# Learned estimates of DFT results for known or invented materials (not first-principles results)

formula & space group & method & Poisson ratio \\
\hline
Ta-Ni-Cu-Bi compound Ta2Ni2CuBi & R3, #146 & ML-r2SCAN meta-GGA & 0.31 \\
Sr2MnPd3As4 (strontium manganese palladium arsenide) & P-4m2, #115 & ML-r2SCAN meta-GGA & 0.34 \\
Sr6Ca14Er7Mg6 & P2/m & ML-r2SCAN meta-GGA & 0.27 \\
KCa2Ta12Zn15Au4 & Cm, #8 & ML-r2SCAN meta-GGA & 0.30 \\
Ho-Ir-Al compound HoIrAl & Pnma, #62 & ML-r2SCAN meta-GGA & 0.36 \\
Sc8Ni2Rh & C2/m & ML-r2SCAN meta-GGA & 0.33 \\
Sb3H15C14Se6O & C2/c, #15 & ML-r2SCAN+rVV10 & 0.28 \\
Y9Zr3In3Ag8Sn & P-3m1, #164 & ML-r2SCAN meta-GGA & 0.31 \\